Surrogate-model predictions

compound  space group  case  theory  result
AlAs  F-43m  Si migration by the interstitial mechanism, zinc-blende, charge +4  ML-predicted HSE06  migration barrier 2.02 eV
BAs  F-43m  interstitial Zr atoms, q = 0, zinc-blende  ML-r2SCAN  migration enthalpy 2.67 eV
TiO2  I41/amd  Ca_Ti with a neighbouring V_Ti carrying total charge -6, anatase  estimated r2SCAN  migration energy 2.13 eV
InP  F-43m  interstitial Ti atom in the 0 charge state, zinc-blende  ML-estimated HSE06  migration barrier 1.18 eV
BeO  P63mc  In_i(+3), wurtzite  ML-estimated HSE06  migration energy 1.71 eV
Pt  -  F on Pt moving with a neighbouring V_Pt, fcc  ML-predicted r2SCAN  kinetic barrier to long-range diffusion 0.82 eV
Si3N4  P63/m  migration of interstitial Ta, β-phase, charge +1  ML-estimated r2SCAN  hopping barrier for long-range diffusion 0.94 eV
β-Ga2O3  -  Hf interstitial in the +2 charge state  surrogate HSE06  migration barrier 1.85 eV
ZrO2  P21/c  vacancy-mediated As diffusion, monoclinic, on O's site, paired with a vacancy of O, charge -1  ML-predicted HSE06  kinetic barrier to long-range diffusion 2.98 eV
TiSi2  Fddd  K hopping via vacancies, C54, on Si's site, paired with a vacancy of Si  estimated r2SCAN  migration barrier 1.81 eV
GeO2  -  mobile interstitial Sb in charge state +5, α-quartz  ML-estimated r2SCAN  migration barrier 1.66 eV
InGaAs2  -  Cr interstitial in the +3 charge state, ordered zinc-blende  surrogate r2SCAN  kinetic barrier to long-range diffusion 1.09 eV
SiO2  P3221  interstitial nitrogen diffusion, α-quartz, charge +3  surrogate r2SCAN  diffusion barrier 1.36 eV
rhombohedral LiTaO3  -  S(i) in charge state -2  ML-estimated HSE06  hopping barrier for long-range diffusion 1.12 eV
fluorite CaF2  -  mobile interstitial Re in the +2 charge state  estimated r2SCAN  activation energy for migration 2.49 eV
ZnTe  F-43m  O migration by the vacancy mechanism, zinc-blende, on Te's site, paired with a vacancy of Te, charge -2  ML-predicted r2SCAN  energy barrier for diffusion (excluding formation) 2.15 eV
HfO2  Pca21  0 state of substitutional Se on the O sublattice diffusing with a O vacancy, polar orthorhombic  ML-r2SCAN  activation energy for migration 2.98 eV
InGaZnO4  P2/m  vanadium migration by the interstitial mechanism, ordered crystalline, charge +2  estimated DFT (r2SCAN)  migration barrier 1.12 eV
zinc-blende GaAs  -  interstitial Mn in charge state +3  estimated HSE06  long-range migration barrier 0.91 eV
SiC  F-43m  Ni substituting C and migrating via a C vacancy with charge +1, 3C  ML-predicted r2SCAN  long-range migration barrier 4.83 eV
tetragonal SrTiO3  -  interstitially diffusing H in the -1 charge state  surrogate r2SCAN  kinetic barrier to long-range diffusion 0.88 eV
Ge  Fd-3m  Ru_Ge with a neighbouring V_Ge [-1], diamond-cubic  ML-HSE06  migration barrier 1.17 eV
GaSb  -  Ni_i carrying total charge +1, zinc-blende  surrogate HSE06  activation energy for migration 0.28 eV
W  -  substitutional Mn on the W sublattice diffusing with a W vacancy, bcc  ML-estimated r2SCAN  energy barrier for diffusion (excluding formation) 1.97 eV